Machine-learning estimates for known or invented materials.

* Fe9Se8 [P1]: ML-r2SCAN+rVV10 effective hole mass 5.3 m_e
* Cl30Na14Nb2O14Ru6Se7 [P-1]: ML-r2SCAN and r2SCAN+rVV10 ε_inf 3.33